Properties predicted by machine learning for possibly hypothetical materials

Within ML-r2SCAN, a La2Mo3O12(010) slab [C2/c] is found to have an IP of 7.79 eV.
an Al5Zn5As2P3O5(001) slab [P1] was studied in ML-PBEsol, where its IP equals 5.27 eV.
a Gd2Ga2O2Se3(0001) slab [R-3m] was studied in ML-r2SCAN, where its IP equals 5.78 eV.
Within ML-r2SCAN, a K3AsF6(11-1) slab [P21/c] is found to have an IP of 5.57 eV.